Estimated by a model fitted to DFT

Within estimated r2SCAN+rVV10, orthorhombic TiSi(001) on cubic SrTl(110) is found to have an interface separation energy of 1.56 J/m². trigonal Te(10$\bar{1}$0) on monoclinic BaBiO$_3$(010) was studied in estimated r2SCAN+rVV10, where its interface separation energy equals 0.7 J/m². Within estimated r2SCAN+rVV10, Pm-3m YPt3(100) on Fddd SrN6(011) (remark: this method failed a lab check: work of separation) is found to have an interface separation energy of 0.74 J/m². Within estimated r2SCAN+rVV10, hexagonal Ru(10$\bar{1}$1) on cubic ScPtSb(110) (remark: this method failed a lab check: work of separation) is found to have an interface separation energy of 3.46 J/m². Within estimated r2SCAN+rVV10, P213 FeSi(110) on Im-3 CoSb3(110) is found to have an interface separation energy of 2.49 J/m². tetragonal Pd$_4$Se(110) on tetragonal BaWO$_4$(001) was studied in estimated r2SCAN+rVV10 (remark: this method failed a lab check: work of separation), where its interface separation energy equals 0.84 J/m². Within estimated r2SCAN+rVV10, Pm-3m YbPd(110) on P42/mnm MgSb2O6(101) (remark: this method failed a lab check: work of separation) is found to have an interface separation energy of 2.89 J/m². Within estimated r2SCAN+rVV10, Cmcm HfSi2(010) on P-421c Pd4S(001) is found to have an interface separation energy of 5.02 J/m². Within estimated r2SCAN+rVV10, cubic Nb$_3$Sn(111) on α-Ga(100) is found to have an interface separation energy of 3.26 J/m². Within estimated r2SCAN+rVV10, I4/mmm Gd2BiO2(103) on P-6m2 NbN(10-12) is found to have an interface separation energy of 2.73 J/m². Within estimated r2SCAN+rVV10, Fm-3m SrO(100) on C2/c YNbO4(010) is found to have an interface separation energy of 0.7 J/m². tetragonal WSi$_2$(001) on cubic PtAl(100) was studied in estimated r2SCAN+rVV10, where its interface separation energy equals 2.9 J/m². Within estimated r2SCAN+rVV10, hexagonal GaS(0001) on hexagonal PbI$_2$(0001) [4H polytype] is found to have an interface separation energy of 0.17 J/m². Within estimated r2SCAN+rVV10, CuPd(110) bonded to Ti-terminated Ti$_3$SiC$_2$(0001) (312 MAX structure) (remark: this method has passed no lab check, and failed one on pairs that react) is found to have a work of interfacial separation per unit area of 4.73 J/m². Within estimated r2SCAN+rVV10, Fm-3m Rh(111) on Fm-3m NdTe(100) is found to have an interface separation energy of 2.72 J/m². chalcopyrite CaGeN$_2$(110) on orthorhombic Ta$_3$I$_7$(001) was studied in estimated r2SCAN+rVV10, where its interface separation energy equals 0.28 J/m².